Estimated by a model fitted to DFT

We ran surrogate HSE06 hybrid DFT on Ca_Zn-V_Zn in wurtzite zinc oxide in P63mc (remark: shallow levels aren't counted) and found that its transition level above valence band (0/-1) is 0.8 eV.
We ran ML-predicted HSE06 hybrid DFT on Ba_Hf-Cr_i in m-hafnium oxide (remark: shallow levels aren't counted) and found that its transition level above valence band (+4/+2) is 0.45 eV.
We ran surrogate HSE06 hybrid DFT on N on O's site next to interstitial K in MgO in Fm-3m (remark: shallow levels aren't counted) and found that its transition level above valence band (+4/+2) is 0.07 eV.
We ran ML-predicted HSE06 hybrid DFT on Ge_Ga-Cr_i in wurtzite gallium nitride in P63mc (remark: shallow levels aren't counted) and found that its transition level above valence band (+3/+2) is 1.09 eV.
When V_Al-V_Al in zinc blende aluminum arsenide is calculated with estimated HSE06 hybrid DFT (remark: shallow levels aren't counted), the transition level above valence band (-1/-2) is 1.05 eV.
We ran ML-estimated HSE06 hybrid DFT on In_Ti-Y_Ti in antiferrodistortive strontium titanate (remark: shallow levels aren't counted) and found that its transition level above valence band (-1/-2) is 0.53 eV.
When Hf on Y's site next to interstitial Be in cubic Y2O3 in Ia-3 is calculated with ML-predicted HSE06 hybrid DFT (remark: shallow levels aren't counted), the transition level above valence band (0/-1) is 5.43 eV.
We ran surrogate HSE06 hybrid DFT on As_O-Mg_Si in hafnon (hafnium silicate) (remark: shallow levels aren't counted) and found that its transition level above valence band (0/-1) is 3.05 eV.
We ran estimated HSE06 hybrid DFT on Sb_Hf-V_Zr in monoclinic HZO in Pc (alloy with ordered site occupancy) (remark: shallow levels aren't counted) and found that its transition level above valence band (0/-1) is 1.71 eV.
We ran ML-estimated HSE06 hybrid DFT on N_C-O_i in cubic diamond (carbon) (remark: shallow levels aren't counted) and found that its transition level above valence band (+1/-1) is 2.26 eV.
We ran ML-HSE06 hybrid DFT on Ba_Ti-Co_i in rutile titanium dioxide in P42/mnm (remark: shallow levels aren't counted) and found that its transition level above valence band (+1/0) is 1.09 eV.
We ran ML-HSE06 hybrid DFT on Ca_In-S_O in bixbyite indium oxide in Ia-3 (remark: shallow levels aren't counted) and found that its transition level above valence band (+3/+1) is 1.34 eV.
We ran estimated HSE06 hybrid DFT on La_Zr-Ni_i in m-zirconia (remark: shallow levels aren't counted) and found that its transition level above valence band (0/-1) is 3.37 eV.
When Be_Si-Sc_Si in zircon-type ZrSiO4 is calculated with ML-HSE06 hybrid DFT (remark: shallow levels aren't counted), the transition level above valence band (+2/+1) is 0.04 eV.
When Ti_Si-Y_Si in 4H-silicon carbide is calculated with ML-HSE06 hybrid DFT (remark: shallow levels aren't counted), the transition level above valence band (+1/0) is 0.17 eV.
We ran ML-predicted HSE06 hybrid DFT on Mo on Ga's site next to a vacancy of O in β-Ga2O3 in C2/m (remark: shallow levels aren't counted) and found that its transition level above valence band (+3/+2) is 2.23 eV.